Machine-learning estimates for known or invented materials:

Co3 Zn1 Zr4 in Pmm2
functional: ML-r²SCAN
estimated E_gap: 0.0 eV

interface of Ga0.25In0.75As with Hg0.4375Cd0.125Mg0.4375Se, pseudomorphic on Zn0.125Cd0.875Se(001)
functional: ML-HSE06 + spin-orbit coupling
remark: this method failed a lab check
barrier height for holes going from In0.75Ga0.25As to Hg0.4375Cd0.125Mg0.4375Se: 0.8 eV

AlN(10-10) contacted by Sc5Sn3
functional: ML-r²SCAN
interfacial energy: 1.3 J/m^2

AgAu2NbSe4 in P-42m
functional: ML-r²SCAN
ion-clamped dielectric constant (r²SCAN): 7.1

β-W, isolated Co impurity
functional: ML-r²SCAN
solution enthalpy referenced to the pure solute element: 0.8 eV

Bi in R-3m, isolated Cu impurity
functional: ML-r2SCAN+rVV10
solution enthalpy referenced to the pure solute element: 1.6 eV

amorphous Al56Co44 oxide
functional: ML-r2SCAN+rVV10
remark: a learned potential made the glass
density (d): 4.1 g/cm^3

amorphous SiO2 with a Ni3Bi metal gate
functional: ML-r²SCAN
remark: a learned potential made the glass; this method failed a lab check
effective work function (EWF): 4.1 eV

Al2 Pd4 Y3 in C2/m
functional: ML-r²SCAN
Drude plasma energy ħΩ_p: 3.9 eV

Ag2 Hg1 S2 in P21/c
functional: ML-r²SCAN
ion-clamped dielectric constant (r²SCAN): 9

Ca3 Cu3 Ge6 Pd5 Y4 in P4/mmm, (111) surface
functional: ML-r²SCAN
specific surface energy: 1.2 J/m^2

Fd-3m Ca2Ta2O7(110) on P63/mmc WSe2(0001)
functional: ML-r2SCAN+rVV10
remark: this method failed a lab check
ideal work of separation: 0.3 J/m^2

As2 Ge1 K2 in Ibam, native As interstitial
functional: ML-r2SCAN with HSE06 band edges
remark: further charges may be stable
(0/−) level relative to the valence band maximum: 0.8 eV

amorphous Si0.6Sr0.4O1.6 on a GaN substrate
functional: ML-r2SCAN with hybrid band edges
remark: a learned potential made the glass; this method failed a lab check
barrier height for electrons going from GaN to Si0.6Sr0.4O1.6: 2.9 eV

Mn in P6/mmm, isolated Ir impurity
functional: ML-r²SCAN
solution enthalpy referenced to the pure solute element: -1.1 eV

Cd1 O4 Sn1 Zn1 in C2/m, (10-1) surface, from the bulk band edges
functional: ML-r²SCAN
ionization potential (IP): 6.3 eV